FTi2S4 [Pmc21] / ML-r²SCAN / interband ε2 at 0.75 eV: 3.78
orthorhombic Ca3In11 [Immm, orthorhombic] / ML-r²SCAN / ratio of absorption cross-section to particle volume for a small sphere suspended in water at wavelengths of 700 to 1350 nm: 3.74 μm²/μm³
monoclinic Cu2MgSiSe3S [Cm, monoclinic], V_Se / ML-HSE06 (remark: further charges may be stable) / (0/-1) defect level below the bottom of the conduction band: 0.53 eV
orthorhombic Rb2CoS2 [Ibam, orthorhombic], at 300 kelvin / ML-r2SCAN+rVV10 / lattice component of thermal conductivity (κl): 1.51 W/(m K)
tetragonal Mn2TaGe2 [P4/mbm, tetragonal] / ML-r²SCAN / electronic density of states at the Fermi level N(EF): 0.445 per eV per atom
triclinic Cs4Hf3O7(O2) [P-1, triclinic] / ML-r²SCAN / valence-band separation Ev1 − Ev2: 0.014 eV
Mn3IrAg2 [C2/m] / ML-r²SCAN / energy advantage of parallel spin alignment over the best alternative arrangement: -186 meV per magnetic atom
hexagonal FeGa3Te4 [P63mc, hexagonal] / ML-r2SCAN+rVV10 and r2SCAN / Fröhlich α (electrons): 0.41
Ba6In5FeRh4 [P-62m] / ML-r²SCAN / spectral width of the indefinite-permittivity range: 0.000 eV
trigonal VCoRh [P3m1, trigonal] / ML-r²SCAN / θCW: 74 K
tetragonal Y2Ni3PtAs4 [I4/mcm, tetragonal] / ML-r²SCAN / L* value: 76.2
Y2Be2GeO7 [P-421m] / ML-HSE06 / refractive index anisotropy (Δn): 0.029
Ba2RhF8 [C2/m] / ML-r2SCAN shifted to the HSE06 gap / absorption threshold for vertical transitions at α = 10 μm⁻¹: 4.40 eV
tetragonal CoCa4Rh4 [I4/mmm, tetragonal] / ML-r²SCAN / mean interband ε″ (800–2500 nm): 32.3
La2Rh [R-3m] / ML-revTPSS / ρ_calc: 6.69 g cm⁻³
orthorhombic Ca3HfB24 [Cmmm, orthorhombic] / ML-r²SCAN / Poisson ratio: 0.223